Estimates, from a fitted model

Table. ML-estimated heat of formation [eV per atom].
K1 N7 P4 = -0.61
Gd3 La6 Sn17 = -0.73
Ag1 Cl6 = -0.22
orthorhombic Co1 Ge2 Sm1 (Immm, No. 71) = -0.66
Eu3 Se6 Tl1 = -1.57
Cl15 Cr2 Cs3 Mg2 Rb2 = -2.04
Ag1 F4 Fe1 = -2.10
Ag3 Li7 = -0.11
In1 Li3 Lu1 N3 = -0.86
Zn2CoMoO6 = -1.78
Rb2NaCu2ICl6 = -1.44
O7 Pb2 Sm2 = -2.32
Cl3 Hg1 K1 = -1.40
Se₀.₆₈Sn₁.₃₂ = -0.29
Gd1 H6 Na1 Rb2 = -0.42
Mo₂.₄Pt₀.₆ = -0.09
EuS2 = -1.84
Co11 Mg2 = -0.02
SrPt = -0.76
Imma NaInH2CO5 = -1.61
Cd3AsS4Cl = -0.65
HoSbO4 = -2.70
Cs1 F3 Mg1 = -3.56
Ir4 Lu1 Mo2 O18 Y3 = -2.30